Properties predicted by machine learning for real and hypothetical materials (not first-principles results)

When NaHf₅O₁₀ in P1̄, No. 2 is calculated with ML-r²SCAN+rVV10, the enthalpy of formation is -3.56 eV atom⁻¹.
We ran ML-r²SCAN+U on NiZr₂O₅ in Pnma, No. 62 and found that its enthalpy of formation is -3.09 eV atom⁻¹.
When LaBi₃V₄O₁₂ in Pm, No. 6 is calculated with ML-r²SCAN+U, the me* is 3.9 m0.
When VSBr in F4̄3m, No. 216 is calculated with ML-r²SCAN+rVV10, the compression modulus is 46.1 GPa.
We ran ML-r²SCAN+rVV10 on amorphous Ge19Ag48Te33 (remark: a learned potential made the glass) and found that its Young's modulus is 38.5 GPa.
When monolayer Bi2Se3 on Rh(110) is calculated with ML-r²SCAN+rVV10 with HSE06 band edges (remark: this method failed a lab check), the n-type Schottky barrier is -0.49 eV.
We ran ML-r²SCAN on a-SiAlTaOx (Si:Al:Ta = 91:5:4) (remark: a learned potential made the glass) and found that its formation energy per atom (ΔEf) is -2.92 eV atom⁻¹.
When GaAs0.5P0.5/In0.125Al0.875As0.125P0.875 on InP(001) is calculated with ML-HSE06 with spin–orbit coupling (remark: this method failed a lab check), the conduction band discontinuity ΔEc (positive if higher in the second layer) is -0.08 eV.
When vacancy-mediated oxygen self-diffusion in YLaO₃ in Ibca, No. 73 (ion charge: -2, path: the easiest) is calculated with ML-r²SCAN on a learned potential's paths, the activation energy for migration is 0.80 eV.
We ran ML-r²SCAN+rVV10 on In₄SnTe₇ in Pc, No. 7 and found that its enthalpy of formation is -0.37 eV atom⁻¹.
When La₆UO₁₂ in R3̄, No. 148 is calculated with ML-r²SCAN+rVV10, the shear modulus is 52 GPa.
We ran ML-r²SCAN+rVV10 on a-In–Ge–Se (6 at.% In, 35 at.% Ge and 59 at.% Se) (remark: a learned potential made the glass) and found that its Young's modulus is 23.7 GPa.
We ran ML-r²SCAN on Lu₂CH₂ in P3̄m1, No. 164 and found that its enthalpy of formation is -0.74 eV atom⁻¹.
We ran ML-HSE06 on a-Si-Mg-Y-O-N (cation ratio Si:Mg:Y = 64:23:13, N/(N+O) = 0.37) (remark: a learned potential made the glass) and found that its predicted band gap including tail states is 4.40 eV.
We ran ML-r²SCAN+rVV10 with HSE06 band edges on YP(100) [Fm3̄m] on top of ThSe₂(001) [Pnma], lattice match 2 (remark: this method failed a lab check) and found that its n-type Schottky barrier is 0.57 eV.
We ran an ML model of a learned potential on amorphous Ge10As16Se36Te38 and found that its ρ_mass is 4.79 g/cc.
When SrYInCl₆ in P3̄1c, No. 163 is calculated with ML-r²SCAN+rVV10, the predicted energy band gap is 3.81 eV.
When Rb2Ti(AsO4)2 in P-1 is calculated with ML-HSE06, the optical dielectric constant is 2.85.
When PtSi on top of GaAs(110) is calculated with ML-r²SCAN, the interface energy E_int is 0.78 J m⁻².
When Sr₂Sn₂S₅ in P2₁/c, No. 14 is calculated with ML-r²SCAN, the enthalpy of formation is -1.36 eV atom⁻¹.
We ran ML-r²SCAN on Sc₄SnPS₂ in P2/m, No. 10 and found that its Drude plasma frequency is 3.62 eV.
When the InP₀.₁₂₅As₀.₈₇₅/GaSb₀.₃₇₅As₀.₆₂₅ heterojunction, strained to In₀.₇₅Al₀.₂₅As (001) is calculated with ML-HSE06 with spin–orbit coupling (remark: this method failed a lab check), the conduction band discontinuity ΔEc (positive if higher in the second layer) is 0.37 eV.
We ran ML-r²SCAN on TiNiAgPt in Pmmm, No. 47 and found that its Drude plasma frequency is 4.03 eV.
When CrB(010) [Cmcm] on top of GeO₂(110) [P4₂/mnm] is calculated with ML-r²SCAN+rVV10 with HSE06 band edges (remark: this method failed a lab check), the n-type Schottky barrier is 0.47 eV.